# Machine-learning estimates for known or invented materials

- amorphous Co12Se88: ML-r2SCAN with HSE06's shift (remark: a learned potential made the glass; this method failed a lab check) predicted Tauc gap 1.42 eV
- amorphous Sb31Ge30S27Se12: ML-r2SCAN with HSE06's shift (remark: a learned potential made the glass; this method failed a lab check) predicted Tauc gap 0.59 eV
- amorphous 60.8SnO2-24.7ZnO-11.3SiO2-3.1Ga2O3 (mol%): ML-r2SCAN with HSE06's shift (remark: a learned potential made the glass; this method failed a lab check) predicted Tauc gap 2.51 eV
- amorphous Ge13Se64S16Te7: ML-r2SCAN with HSE06's shift (remark: a learned potential made the glass; this method failed a lab check) predicted Tauc gap 1.55 eV
- amorphous Ag26Se74: ML-r2SCAN with HSE06's shift (remark: a learned potential made the glass; this method failed a lab check) predicted Tauc gap 0.75 eV
- amorphous PO2.042N0.305: ML-r2SCAN with HSE06's shift (remark: a learned potential made the glass; this method failed a lab check) predicted Tauc gap 6.45 eV
- amorphous Ge15Sb17Te39Se29: ML-r2SCAN with HSE06's shift (remark: a learned potential made the glass; this method failed a lab check) predicted Tauc gap 0.92 eV
- amorphous 62.2SiO2-35.7CaO-2Nb2O5 (mol%): ML-r2SCAN with HSE06's shift (remark: a learned potential made the glass; this method failed a lab check) predicted Tauc gap 5.21 eV